SnZrSb (P4/nmm, no. 129); ML-r2SCAN meta-GGA; cohesion energy 4.38 eV/atom
Pu2NpLi3Se6 (C2/m, no. 12); ML-r2SCAN meta-GGA; cohesion energy 4.33 eV/atom
AgZn3 (Pm-3n); ML-r2SCAN meta-GGA; cohesion energy 1.85 eV/atom
NbMoSn2 (P-1); ML-r2SCAN meta-GGA; cohesion energy 4.69 eV/atom
Al2FeIrBa2 (P4mm, no. 99); ML-r2SCAN meta-GGA; cohesion energy 4.17 eV/atom
C5H15NO7P2 (P-1, no. 2); ML-r2SCAN+rVV10; cohesion energy 4.38 eV/atom
C14H12O8Zn2 (I4_1/a, no. 88); ML-r2SCAN+rVV10; cohesion energy 5.03 eV/atom
BiPb2Te2Se2 (C2/m, no. 12); ML-r2SCAN+rVV10; cohesion energy 3.08 eV/atom
MgK2Pt2 (P4/mbm); ML-r2SCAN meta-GGA; cohesion energy 3.16 eV/atom
ZnAu5Ca6 (I4/mmm, no. 139); ML-r2SCAN meta-GGA; cohesion energy 3.32 eV/atom
SiAsAu3 (Pnma, no. 62); ML-r2SCAN+rVV10; cohesion energy 3.77 eV/atom
Si3Ni2GeRh10 (I4/mmm, no. 139); ML-r2SCAN meta-GGA; cohesion energy 5.57 eV/atom